crystal  space group  case  method  remark  result
BaTiO₃/BiAlO₃ heterojunction, strained to K₀.₅Na₀.₅NbO₃ (001)  -  -  an ML model of a dielectric-dependent hybrid + SOC  this method failed a lab check  barrier height for holes going from BaTiO₃ to BiAlO₃ -0.37 eV
Zn2TeS  Cm  Al on Zn's site  ML-r2SCAN with HSE06 band edges  further charges may be stable  (0/+) charge transition level above the VBM 2.08 eV
cadmium chloride (CdCl₂)  P2₁/c  -  ML-hybrid DFT (HSE06)  -  predicted band-gap energy 4.57 eV
Ga2MoO6  P42/mnm  (101) surface, from the bulk band edges  ML-hybrid DFT (HSE06)  -  ionisation energy 8.06 eV
LaInO₃(100) covered by TiN(001)  -  -  ML-r2SCAN+rVV10  this method failed a lab check  work of separation W_sep 1.86 J m-2
GeIn₂Te  I-42d  (101) surface plane, from the bulk band edges  ML-DFT (r2SCAN)  -  ionisation energy 4.78 eV
magnesium germanium nitride (MgGeN₂)  I-42d  Li_Mg center  ML-r2SCAN with HSE06 band edges  further charges may be stable  (-/0) charge transition level above the VBM 1.04 eV
amorphous Se₆₁Sb₂₅Ti₁₄  -  -  ML-r2SCAN with HSE06's shift  a learned potential made the glass; this method failed a lab check  predicted Tauc gap energy ET 1.42 eV
CaLaMgO₆Sb  Pc  (010) surface plane  ML-DFT (r2SCAN)  -  ionisation energy 6.22 eV
Ag₁₄Cr₂Ge₇K₁₄S₃₁  P2₁/m  -  ML-r2SCAN+rVV10  -  isotopically pure average lattice thermal conductivity at 300 K (r2SCAN, BTE) 0.39 W/m-K
CdTe(001) contacted by PtGe₂  -  -  ML-DFT (r2SCAN)  -  interface energy per unit area 0.72 J m-2
amorphous SiO2/HfO2 with an oxide layer of 75% Dy and 25% Ta  -  -  ML-DFT (r2SCAN)  a learned potential made the glass; this method failed a lab check; the HfO2 is largely crystalline  threshold voltage shift ΔVth -0.268 V